Estimated by a model fitted to DFT

At the surrogate HSE06 level, Ga on Si's site next to Nb on Si's site in α-quartz SiO2 shows a defect-pair binding energy for Ga_Si(-1) + Nb_Si(+1) → Ga_Si–Nb_Si(0) of 1.2 eV.

At the ML-predicted HSE06 level, the 1NN complex of the Na interstitial with Sc substituting for Ga in wurtzite GaN shows a binding energy with the Fermi level at the conduction band's bottom of 0.11 eV.

According to ML-estimated r2SCAN, La on C moving with a neighbouring V_C, q = +3 in C (Fd-3m) (diamond-cubic) has a migration enthalpy of 8.56 eV.

According to estimated HSE06, Si at a site normally held by Ga immediately neighbouring one Cl atom in an interstitial position in zinc-blende GaAs has an energy lowering upon pairing, Si_Ga(+1) + Cl_i(+1) → Si_Ga–Cl_i(+2) of -0.08 eV.

According to estimated HSE06, the first-neighbour pair formed by an interstitial Fe atom and the Hf monovacancy in m-HfO2 has an energy gain upon v_Hf(-4) + Fe_i(+1) → v_Hf–Fe_i(-3) of 3.07 eV.

According to ML-predicted HSE06, W on Al's site next to a vacancy of Al in wurtzite AlN (remark: shallow levels aren't counted) has a (+2/+1) level measured from the valence band maximum of 1.11 eV.

At the ML-estimated HSE06 level, the N interstitial carrying total charge +1 in GaP (zinc-blende) shows a migration barrier of 1.62 eV.

According to surrogate HSE06, a nearest-neighbor pair of a Mo_Ga substitution and molybdenum replacing a gallium atom in β-Ga2O3 (C2/m) has an association energy for Mo_Ga(0) + Mo_Ga(+1) → Mo_Ga–Mo_Ga(+1) of 0.12 eV.

According to ML-estimated HSE06, the 1NN complex of a single C atom replacing O with the In-on-Zr substitution in monoclinic ZrO2 (remark: shallow levels aren't counted) has a +3/+2 charge-state transition energy above the VBM of 2.98 eV.

According to ML-HSE06, Sn on the Si sublattice and substitutional Be on the Si site side by side in sinoite (Si2N2O) has a binding energy of the neutral pair of 0.58 eV.

At the ML-estimated HSE06 level, the nearest-neighbour pair of interstitial Co and a single Ta atom replacing Zn in zinc-blende ZnS shows a complex binding energy for total charge 0 of 1.01 eV.

According to ML-predicted r2SCAN, P interstitial in the +5 charge state in rock-salt MgO has a migration barrier of 3.23 eV.